Approximate values from a learned model for materials that may not exist:

When RhIn$_{7}$Mg$_{7}$La$_{3}$ in Cmcm, No. 63 is calculated with ML-DFT (r2SCAN), the shear modulus of elasticity is 31.5 GPa.
We ran ML-r²SCAN+rVV10 on Sn(100) grown on Sr$_{3}$Ti$_{2}$O$_{7}$(001) (remark: this method failed a lab check) and found that its work of separation is 0.65 J/m^2.
We ran ML-DFT (r2SCAN) on Pd$_{2}$In$_{3}$Al$_{5}$Sc$_{4}$La in P$\bar{6}$m2, No. 187 and found that its formation enthalpy is -0.66 eV atom⁻¹.
We ran ML-DFT (r2SCAN) on Cs$_{6}$Sr$_{13}$F$_{43}$ in R3, No. 146 and found that its conduction-band effective mass is 19.3 m₀.
When Fm-3m MgSe(100) on I41/a CaWO4(001) is calculated with ML-r²SCAN+rVV10 (remark: this method failed a lab check), the work of separation is 0.88 J/m^2.
When InV$_{4}$Te in P$\bar{6}$m2, No. 187 is calculated with ML-DFT (r2SCAN), the electron-phonon resistivity at 300 K is 145 μΩ·cm.
When P dissolved in Cu at 900 K is calculated with ML-DFT (r2SCAN), the Gibbs energy of GB segregation is -0.83 eV.
When La40Ge16Pd7Rh in Cm is calculated with ML-DFT (r2SCAN), the intraband plasma frequency is 1.17 eV.